Estimates, from a fitted model

Table. ML-estimated highest zone-center phonon frequency [meV].
Pb0.5Hg0.5Se: 22.0
Ce₂Ta₂S₉: 50.6
BaTi(GeO₃)₃: 117
Rb₇NbP₄: 47.1
Ti₀.₃₇Nb₀.₆₃N: 70.8
BiSbSBr₄: 35.0
TlBi(ZrS3)2: 45.0
MgAgAs₃O₉: 120
CuI2: 22.8
K₅SiSb₃: 48.8
CuS₂I: 48.6
Cd₀.₀₆Hg₀.₉₄Se: 21.9
Sr₁.₈₈Ba₀.₁₂ScFeO₅: 89.5
C₃I₂O: 225
Rb₂KSbCl₆: 34.8
Bi₃IIn₂Te₇: 18.7
InSe₂: 30.2
MgSnO₃: 82.5
SrFe₂Se₃: 35.2
Sc₂ZnO₄: 82.2
monoclinic Rb(LiO)₂ (space group #12): 84.2
SbTe: 19.7
VSbO5: 123
LiGaH₂CO₅: 385
Zr₆GeCl₁₅: 45.1
YLi₃Ga₃HO₈: 159
Mg₂NbHO₅: 230
AgOSP: 124
LiGaH4: 236
FeSnTe₄: 27.0
K₂MnH₉: 242
Mg₂As₀.₈₉P₁.₁₁O₇: 150